Q: What does ML-r2SCAN+U+rVV10 give for triclinic W6NaLa6Ca2Zn6O36 in P-1, No. 2?
A: The bulk modulus is 150 GPa.